# ML estimates for real and hypothetical materials

cubic Ca3BiN(110) covered by orthorhombic Cu2GeTe3(010)
functional: ML-r²SCAN+rVV10 with HSE06 band edges
remark: this method failed a lab check
electron barrier height: 1.02 eV

B1 LiF(100) covered by hexagonal TaSi2(10-10)
functional: ML-r²SCAN+rVV10 with HSE06 band edges
remark: this method failed a lab check
electron barrier height: 4.57 eV

cubic Cs2PtCl6(111) covered by orthorhombic NiGe(001)
functional: ML-r²SCAN+rVV10 with HSE06 band edges
remark: this method failed a lab check
electron barrier height: 0.69 eV

Pnma Co2Si(001) on P-4m2 AlGaAs2(100) [zincblende (110)]
functional: ML-r²SCAN+rVV10 with HSE06 band edges
remark: this method failed a lab check
electron barrier height: 0.82 eV

trigonal Ge2Sb2Te5(0001) covered by bct In(101)
functional: ML-r²SCAN+rVV10 with HSE06 band edges
remark: this method failed a lab check
electron barrier height: -0.08 eV

Fm-3m Ni(111) on Pa-3 RuS2(100)
functional: ML-r²SCAN+rVV10 with HSE06 band edges
remark: this method failed a lab check
electron barrier height: 0.18 eV

hexagonal MnTe(10-10) covered by cubic AuZn(100), lattice match 3
functional: ML-r²SCAN+rVV10 with HSE06 band edges
remark: this method failed a lab check
electron barrier height: 0.79 eV

I4/mcm Hf2Si(001) on Pmn21 Cu2MgSiSe4(010)
functional: ML-r²SCAN+rVV10 with HSE06 band edges
remark: this method failed a lab check
electron barrier height: 0.99 eV

I-43d Cu15Si4(100) on Fm-3m BaF2(111), fit 3
functional: ML-r²SCAN+rVV10 with HSE06 band edges
remark: this method failed a lab check
electron barrier height: 3.15 eV

trigonal CaMg2Bi2(0001) covered by MAX-phase Zr2InN(0001)
functional: ML-r²SCAN+rVV10 with HSE06 band edges
remark: this method failed a lab check
electron barrier height: 0.17 eV

orthorhombic Rb2S5(001) covered by face-centered cubic Rh(111)
functional: ML-r²SCAN+rVV10 with HSE06 band edges
remark: this method failed a lab check
electron barrier height: 1.54 eV

cubic CdSe(110) covered by cubic TiN(100)
functional: ML-r²SCAN+rVV10 with HSE06 band edges
remark: this method failed a lab check
electron barrier height: -0.17 eV

orthorhombic Ag2SO4(001) covered by D03 LaMg3(100)
functional: ML-r²SCAN+rVV10 with HSE06 band edges
remark: this method failed a lab check
electron barrier height: 0.48 eV

monoclinic HfZrO4(102) [ferroelectric hafnia (210)] covered by MAX-phase Zr2InN(0001)
functional: ML-r²SCAN+rVV10 with HSE06 band edges
remark: this method failed a lab check
electron barrier height: 1.05 eV

Fm-3m NbC(100) on Fm-3m LiF(100)
functional: ML-r²SCAN+rVV10 with HSE06 band edges
remark: this method failed a lab check
electron barrier height: 5.14 eV

Fm-3m ThSe(100) on Pnma SrZnO2(001)
functional: ML-r²SCAN+rVV10 with HSE06 band edges
remark: this method failed a lab check
electron barrier height: 0.18 eV

trigonal MgI2(0001) covered by body-centered cubic Ta(110), lattice match 2
functional: ML-r²SCAN+rVV10 with HSE06 band edges
remark: this method failed a lab check
electron barrier height: 0.93 eV

cubic NaF(100) covered by cubic LuMg(100)
functional: ML-r²SCAN+rVV10 with HSE06 band edges
remark: this method failed a lab check
electron barrier height: 0.97 eV

cubic SrO(100) covered by CsCl-type TiTc(100), lattice match 2
functional: ML-r²SCAN+rVV10 with HSE06 band edges
remark: this method failed a lab check
electron barrier height: 1.01 eV

P63/mmc Mg(0001) on F-43m AlAs(100)
functional: ML-r²SCAN+rVV10 with HSE06 band edges
remark: this method failed a lab check
electron barrier height: 0.88 eV

monoclinic ZrS3(001) covered by monoclinic CuAl(11-2)
functional: ML-r²SCAN+rVV10 with HSE06 band edges
remark: this method failed a lab check
electron barrier height: 0.25 eV

orthorhombic InS(010) covered by cubic TaC(100), lattice match 2
functional: ML-r²SCAN+rVV10 with HSE06 band edges
remark: this method failed a lab check
electron barrier height: 0.71 eV

cubic SrF2(110) covered by tetragonal MoO2(001), lattice match 2
functional: ML-r²SCAN+rVV10 with HSE06 band edges
remark: this method failed a lab check
electron barrier height: 2.78 eV

Pm-3m FeCo(110) on Fm-3m YN(100)
functional: ML-r²SCAN+rVV10 with HSE06 band edges
remark: this method failed a lab check
electron barrier height: -0.09 eV

cubic ZnAl2O4(110) covered by orthorhombic PtSi(101), lattice match 4
functional: ML-r²SCAN+rVV10 with HSE06 band edges
remark: this method failed a lab check
electron barrier height: 2.69 eV

hexagonal CdS(11-20) covered by tetragonal VNi3(001)
functional: ML-r²SCAN+rVV10 with HSE06 band edges
remark: this method failed a lab check
electron barrier height: -0.06 eV

Fm-3m Au(100) on Ia-3 La2O3(110)
functional: ML-r²SCAN+rVV10 with HSE06 band edges
remark: this method failed a lab check
electron barrier height: 2.83 eV

eulytine-type Bi4Ge3O12(110) covered by cubic TiIr3(110)
functional: ML-r²SCAN+rVV10 with HSE06 band edges
remark: this method failed a lab check
electron barrier height: 1.95 eV

rhombohedral B(01-12) covered by cubic ScAl3(100)
functional: ML-r²SCAN+rVV10 with HSE06 band edges
remark: this method failed a lab check
electron barrier height: 1.17 eV

tetragonal Ba4Sb2O(001) covered by cubic TbHg(110)
functional: ML-r²SCAN+rVV10 with HSE06 band edges
remark: this method failed a lab check; 4f levels left out
electron barrier height: 0.00 eV

hexagonal SrP(10-10) covered by cubic TiRu(110)
functional: ML-r²SCAN+rVV10 with HSE06 band edges
remark: this method failed a lab check
electron barrier height: 0.21 eV

antifluorite K2S(111) covered by cubic LaRu2(111), lattice match 3
functional: ML-r²SCAN+rVV10 with HSE06 band edges
remark: this method failed a lab check
electron barrier height: 0.12 eV